Br2 F2 O5 Tc2 (space group #115) / ML-r2SCAN+rVV10 / shear modulus 9.7 GPa
Ag2 P1 Se4 (013) (space group #70) / ML-DFT (r2SCAN) / surface formation energy 0.17 J/m²
Cd1 La2 Se4 (space group #227), selenium vacancy / an ML model of the study of a defect (r2SCAN, against HSE06's band edges) (remark: further charges may be stable) / mid-gap defect formation energy in the most favourable chemical-potential limit 0.31 eV
amorphous Al45Ta30Ti25 oxide / an ML model of a learned potential / density ρ 4.87 g/cm^3
S4 Zn2 Zr1 (space group #91) / ML-DFT (r2SCAN) / effective mass of holes 0.91 m_e
Se₀.₃₆S₀.₃₄Ge₀.₁₈Si₀.₁₂ glass / ML-r2SCAN+rVV10 (remark: a learned potential made the glass) / elastic modulus (E) 13.0 GPa
Sr3MgO (space group Pm-3m), (110) surface / ML-r2SCAN+rVV10 / WF 2.71 eV
orthorhombic IrSi(010) on a cubic CsBr(110) substrate / ML-r2SCAN+rVV10 with HSE06 band edges (remark: this method failed a lab check) / n-type barrier height 2.72 eV